# Estimates from a network trained on simulations for real and hypothetical materials

La2Cu2Sn in #15 / ML-r²SCAN / absorptive part of the interband relative permittivity at 2 eV 18
Au4GeSn3 in #156 / ML-r²SCAN / absorptive part of the interband relative permittivity at 2 eV 23
Mg4Zn30GaNi3 in #166 / ML-r²SCAN / absorptive part of the interband relative permittivity at 2 eV 33
Ba2In3Ge2 in #12 / ML-r²SCAN / absorptive part of the interband relative permittivity at 2 eV 21
Sc3MgGa4 in R3 / ML-r²SCAN / absorptive part of the interband relative permittivity at 2 eV 22
Ca2V2CrCo3Pt in #148 / ML-r²SCAN / absorptive part of the interband relative permittivity at 2 eV 25
AuAl4 in #68 / ML-r²SCAN / absorptive part of the interband relative permittivity at 2 eV 32
TiZr3Ag2 in #99 / ML-r²SCAN / absorptive part of the interband relative permittivity at 2 eV 27
Zr3NiAu2Zn3 in #189 / ML-r²SCAN / absorptive part of the interband relative permittivity at 2 eV 27
Sr4N3Rh in #25 / ML-r²SCAN / absorptive part of the interband relative permittivity at 2 eV 4.9
Ba3EuRu2O9 in P63/mmc / ML-r²SCAN / absorptive part of the interband relative permittivity at 2 eV 1.8
YPd9Ag2 in P4/mmm / ML-r²SCAN / absorptive part of the interband relative permittivity at 2 eV 16